ML estimates for materials that may not exist (not first-principles results):

We ran ML-r2SCAN on a neutral N vacancy defect in ScZr$_{4}$N in #15 (N-rich chemical potentials) and found that its energy of formation is 4.23 eV.

When AlNbCuGa in #216 is calculated with ML-r2SCAN, the enthalpy of formation is -0.23 eV per atom.

We ran ML-r²SCAN+U on NiInMoSe4 in Imma (remark: without LO-TO splitting) and found that its top zone-centre optical mode is 262 1/cm.

We ran ML-HSE06 on Mn$_{6}$O$_{8}$W in #148 and found that its predicted energy gap is 2.26 eV.

We ran ML-HSE06 with spin–orbit coupling on an In$_{0.3125}$Ga$_{0.6875}$As$_{0.25}$P$_{0.75}$/In$_{0.0625}$Al$_{0.3125}$Ga$_{0.625}$P heterostructure grown on GaAs$_{0.75}$Sb$_{0.25}$(001) (remark: this method failed a lab check) and found that its valence band lineup (In$_{0.3125}$Ga$_{0.6875}$As$_{0.25}$P$_{0.75}$ measured from In$_{0.0625}$Al$_{0.3125}$Ga$_{0.625}$P) is 0.14 eV.

When LiAlSiAg in Fm-3m is calculated with ML-PBEsol, the incompressibility is 81 GPa.

We ran ML-HSE06 on LiMgTiTaO6 in R3 and found that its predicted energy gap is 5.29 eV.

We ran ML-r2SCAN on a ScAu contact to c-BN(001) and found that its interface energy per unit area is 2.01 J m-2.

When a ScPd contact to Cd$_{2}$SeTe(001) is calculated with ML-r²SCAN with HSE06 band edges (remark: this method failed a lab check), the electron injection barrier is -0.17 eV.

We ran ML-HSE06 on F on S's site in BaPd2S4 in P21/m (remark: further charges may be stable) and found that its (0/-1) defect level above the top of the valence band is 0.85 eV.

When GeS monolayer/Ir(110) is calculated with ML-r²SCAN+rVV10, the work per unit area to rigidly separate the interface is 4.23 J m-2.

We ran ML-r2SCAN on a (10$\bar{1}$7)-oriented Hf$_{3}$Be$_{3}$C$_{5}$ surface in #160 and found that its work function is 3.81 eV.

We ran ML-r2SCAN on a (10$\bar{1}$0)-oriented Sc$_{2}$Ni$_{3}$Si$_{4}$ surface in #187 and found that its work function is 4.03 eV.

We ran ML-r²SCAN+rVV10 on bilayer GaTe (remark: this method failed a lab check) and found that its reversible work of separation per unit interface area is 0.232 J m-2.

We ran ML-r²SCAN+rVV10 on the (100) surface of K4GeSe4 in Pnma and found that its E$_{vac}$ − E$_{VBM}$ is 4.04 eV.

When MnUCl$_{6}$ in #163 is calculated with ML-r²SCAN+U+rVV10 and PBEsol+U, the ε(0) is 7.5.

We ran ML-HSE06 on yttrium orthovanadate in #125 and found that its predicted energy gap is 3.84 eV.

When a (11$\bar{1}$)-oriented FeRhSe$_{4}$ surface in #14 is calculated with ML-r²SCAN+rVV10, the specific surface energy is 0.78 J m-2.

When amorphous Ge35Si56S9 is calculated with ML-r²SCAN with HSE06's shift (remark: a learned potential made the glass; this method failed a lab check), the predicted Tauc bandgap E$_{g}$ is 1.00 eV.

We ran ML-r²SCAN+rVV10 on amorphous 57.5In$_{2}$O$_{3}$·28.3ZnO·14.2SiO$_{2}$ (remark: a learned potential made the glass) and found that its modulus of elasticity is 103 GPa.

We ran ML-r²SCAN+rVV10 with HSE06 band edges on the C2/m TaTe$_{2}$(20$\bar{1}$)/Fdd2 Au$_{2}$O$_{3}$(110) contact (remark: this method failed a lab check) and found that its electron injection barrier is 1.18 eV.

We ran ML-r2SCAN on an amorphous SiO$_{2}$/HfO$_{2}$ gate stack with 75% W–25% V oxide dipole layer (remark: a learned potential made the glass; this method failed a lab check; the HfO2 is largely crystalline) and found that its threshold voltage shift is -0.213 V.

We ran ML-r2SCAN on an amorphous SiO$_{2}$/HfO$_{2}$ gate stack with 75% Na–25% Ga oxide dipole layer (remark: a learned potential made the glass; this method failed a lab check; the HfO2 is largely crystalline) and found that its threshold voltage shift is -1.212 V.

We ran ML-r²SCAN+rVV10 on Pm$\bar{3}$m PrCd(110)/Pnma YAlO$_{3}$(001) (remark: this method failed a lab check) and found that its work of separation (WoS) is 1.81 J m-2.

We ran ML-r²SCAN+rVV10 with HSE06 band edges on the Fm$\bar{3}$m Cu(100)/P2/c ScTaO$_{4}$(010) contact (remark: this method failed a lab check) and found that its electron injection barrier is 1.50 eV.

We ran ML-r2SCAN on CaGe$_{4}$O$_{9}$ in #5 and found that its ε(0) is 11.2.

We ran an ML model of a learned potential on amorphous Ga17Sb10S44Se29 and found that its ρ is 3.82 g/cc.

When largely disordered La$_{3}$Ir/HfSiO$_{4}$ is calculated with ML-r2SCAN (remark: a learned potential made the glass), the unrelaxed W$_{ad}$ is 2.96 J m-2.

When a neutral O vacancy defect in Ba$_{3}$Ca$_{2}$Mg$_{2}$ZnO$_{8}$ in #121 (O-rich chemical potentials) is calculated with ML-r2SCAN, the energy of formation is 5.42 eV.

When Ag$_{3}$ScV$_{2}$O$_{8}$ in #15 is calculated with ML-r²SCAN+U and HSE06, the high-frequency relative permittivity is 4.42.

We ran ML-r²SCAN+rVV10 on a-La$_{59}$Ge$_{15}$As$_{22}$Sb$_{4}$ (remark: a learned potential made the glass) and found that its formation energy is -0.98 eV per atom.

When the (121) surface of Lu3Am4Br4O9 in Imm2 is calculated with an ML model of the study of adsorption in HSE06 (starting from r²SCAN's structures), the E$_{ad}$ of F using HSE06 is -0.90 eV.